The following values are all machine-learning estimates of the named functional's results, rather than calculations or measurements. Some random noise has been added.

Entry for delafossite-type PtCoO2(11-20) covered first with 6.9e14 C atoms per square centimetre and then with Ir(111) (remark: not checked against measurements): estimated r2SCAN work of adhesion (energy per area to part the interface into relaxed surfaces, leaving the impurity where the energy is lower) = 1.7 J/m2.
The estimated r2SCAN+rVV10 value of the interfacial work of separation (both surfaces relaxed, impurity retained by the one that binds it more strongly) for the Mo(110)-on-N-ended ε-Fe2N-type Ta2N(11-21) interface carrying H at an areal density of 5.9 nm^-2 (remark: this method has passed no lab check, and failed one on pairs that react) is 2.97 J/m2.
Estimated r2SCAN | B-type pentoxide-type Ta2O5(110) coated with Ir(111), with Al at a dose of 1.1e15 cm^-2 at the boundary (remark: not checked against measurements) | work of adhesion (energy per area to part the interface into relaxed surfaces, leaving the impurity where the energy is lower) | 1.7 J/m2
The table lists the estimated r2SCAN work of separation (relaxed, with the impurity staying on whichever surface gives the lower energy) for TiN(001) on caesium chloride-type RuSi(110) with 12.1 atoms/nm² of Mg where the two meet (remark: not checked against measurements) as 1.07 J/m2.
The estimated r2SCAN prediction for the relaxed work of separation (impurity left on the energetically preferred surface) of the Ga(010)/TiO2(110) (rutile structure) interface after the addition of 1.33 ML of S (remark: not checked against measurements) is about 0.3 J/m².
For the work of separation after relaxation for the Cu(001)-on-ZrO2(-111) (baddeleyite structure) interface carrying 0.29 ML of H (remark: not checked against measurements), the estimated r2SCAN value is 0.8 J/m².
